Approximate values from a learned model for possibly hypothetical materials (not first-principles results)

formula & symmetry & method & plasma energy [eV] \\
\hline
Sc3NiSi4 & Pmmn & ML-r2SCAN meta-GGA & 3.1 \\
TbRu3B2 & P6/mmm & ML-r2SCAN meta-GGA & 4.5 \\
Sr2InGe3 & Cm & ML-r2SCAN meta-GGA & 3.3 \\
Co3Ni4Ir8Ru & P-6m2 & ML-r2SCAN meta-GGA & 4.4 \\
Hf4Mn3Te2Se12 & P-42m & ML-r2SCAN meta-GGA & 1.7 \\
Sc2CuNi9 & P4/mmm & ML-r2SCAN meta-GGA & 3.5 \\
Hf2Co3Pt3 & Pmmm & ML-r2SCAN meta-GGA & 3.3 \\
Sc2NbV8SnPd10 & Cmmm & ML-r2SCAN meta-GGA & 2.6 \\